Learned estimates of DFT results for possibly hypothetical materials (not simulated directly).

crystal	space group	functional	modulus of rigidity [GPa]
Sn2AgPdSr	I-4m2	ML-r²SCAN	20.4
Ca3La4	R-3	ML-r²SCAN	11.6